Surrogate-model predictions

Formula; Functional; Remark; W_sep [J/m²]
Fm-3m ZrC(100) on Pm-3m Ti3AlC(100); ML-predicted r²SCAN+rVV10; -; 2.78
andalusite-type Al₂SiO₅(101) with a Ni(001) overlayer; ML-predicted r²SCAN+rVV10; this method failed a lab check: a work of adhesion's change between two substrates; 1.23
rock salt-type TaC(001) with a Bi(0001) overlayer; ML-predicted r²SCAN+rVV10; this method has passed no lab check, and failed one on pairs that react; 0.77
MgI₂(0001) (P3̄m1)/KH(110) (Fm3̄m); ML-predicted r²SCAN+rVV10; -; 0.15
Pb(111) (Fm3̄m)/AlGaN₂(010) (Pmc2₁) [wurtzite (10-10)]; ML-predicted r²SCAN+rVV10; this method failed a lab check: work of separation; 1.2
Cr₅B₃(001) (I4/mcm)/LaCd(100) (Pm3̄m); ML-predicted r²SCAN+rVV10; -; 3.61
TiC(100) (Fm3̄m)/WB₂(101̄2) (P6₃/mmc); ML-predicted r²SCAN+rVV10; -; 2.65
Pbam Ru5Si3(100) on Cmcm Ta3N5(001); ML-predicted r²SCAN+rVV10; this method failed a lab check: work of separation; 3.51
Pt₂Si(101) (I4/mmm)/WSi₂(110) (I4/mmm); ML-predicted r²SCAN+rVV10; -; 3.52
Gd₂BiO₂(101) (I4/mmm)/Zr₅Si₃(0001) (P6₃/mcm); ML-predicted r²SCAN+rVV10; -; 2.3
Co(100) (Fm3̄m)/Pd₇Se₄(100) (P2₁2₁2); ML-predicted r²SCAN+rVV10; -; 2.73
Pm-3m MgAu(110) on Cmcm CaAg(001); ML-predicted r²SCAN+rVV10; -; 1.66
ZrTe₃(001) (P2₁/m)/Mg₂Sn(110) (Fm3̄m); ML-predicted r²SCAN+rVV10; this method failed a lab check: work of separation; 0.55
TaO₂(110) (P4₂/mnm)/MgAl₂C₂(0001) (P3̄m1); ML-predicted r²SCAN+rVV10; this method failed a lab check: work of separation; 1.63
Mg(0001) (P6₃/mmc)/BaGeO₃(001) (P2₁2₁2₁); ML-predicted r²SCAN+rVV10; this method failed a lab check: work of separation; 0.67
Mo₅Si₃(100) (I4/mcm)/CaO(100) (Fm3̄m); ML-predicted r²SCAN+rVV10; this method failed a lab check: work of separation; 1.78
ZrAl₃(001) (I4/mmm)/TiAlN₂(001) (P4/mmm) [rock salt (100)]; ML-predicted r²SCAN+rVV10; -; 3.15
Ta(110) (Im3̄m)/Ca₄Bi₂O(001) (I4/mmm); ML-predicted r²SCAN+rVV10; this method failed a lab check: work of separation; 1.43
Cu(111) (Fm3̄m)/Pa(110) (I4/mmm); ML-predicted r²SCAN+rVV10; -; 3.56
HfSi(210) (Pnma)/Au(100) (Fm3̄m); ML-predicted r²SCAN+rVV10; -; 2.83
AlSb(111)B (F4̄3m)/Li₃P(0001) (P6₃/mmc); ML-predicted r²SCAN+rVV10; -; 1.22
FeB-type TiB(101) with a CuAu(101) overlayer; ML-predicted r²SCAN+rVV10; this method has passed no lab check, and failed one on pairs that react; 2.98
HgIn(112̄0) (R3̄m)/LaSeF(101̄2) (P6₃/mmc); ML-predicted r²SCAN+rVV10; this method failed a lab check: work of separation; 0.76
PdSi(101) (Pnma)/TaB₂(101̄2) (P6/mmm); ML-predicted r²SCAN+rVV10; -; 3.12
ScTe(101̄3) (P6₃/mmc)/RbYS₂(0001) (R3̄m); ML-predicted r²SCAN+rVV10; this method failed a lab check: work of separation; 0.21
Fm-3m VN(100) on Pm-3m Sc3InN(100); ML-predicted r²SCAN+rVV10; -; 2.62
Ca₃Ti₂O₇(100) (Cmc2₁)/BaO₂(001) (I4/mmm); ML-predicted r²SCAN+rVV10; -; 1.32
V₂GaC(0001) (P6₃/mmc)/IrF₃(0001) (R3̄c); ML-predicted r²SCAN+rVV10; this method failed a lab check: work of separation; 4.66
Sn(110) (I4₁/amd)/KSnAs(101̄0) (P6₃mc); ML-predicted r²SCAN+rVV10; this method failed a lab check: work of separation; 0.65
Ti₃Al(101̄0) (P6₃/mmc)/KAuO₂(010) (Pmmm); ML-predicted r²SCAN+rVV10; this method failed a lab check: work of separation; 0.45
Ag₂BaS₂(0001) (P3̄m1)/HgF₂(111) (Fm3̄m); ML-predicted r²SCAN+rVV10; -; 0.59
SrRuO₃(100) (Pnma)/Sr₂Nb₂O₇(010) (Cmc2₁); ML-predicted r²SCAN+rVV10; this method failed a lab check: work of separation; 1.87